Estimated by a model fitted to DFT

An interstitial Na atom and B occupying one Mg site on neighbouring sites in MgO (Fm-3m) was studied in ML-predicted HSE06 (remark: shallow levels aren't counted), where its ε(+2/+1) referenced to the valence band edge equals 5.22 eV.

A vacancy on the Ga sublattice next to the C_i defect in zinc-blende GaP was studied in ML-predicted HSE06 (remark: shallow levels aren't counted), where its transition level above valence band (-2/-3) equals 1.95 eV.

The Fe_Sn-H_i complex in rutile SnO2 was studied in ML-HSE06 (remark: shallow levels aren't counted), where its distance of the +2/+1 level below the conduction band equals 2.36 eV.

The nearest-neighbour pair of interstitial Co and one B atom in place of a host Al atom in wurtzite AlN (P63mc) was studied in ML-estimated HSE06 (remark: shallow levels aren't counted), where its transition level above valence band (+1/0) equals 4.41 eV.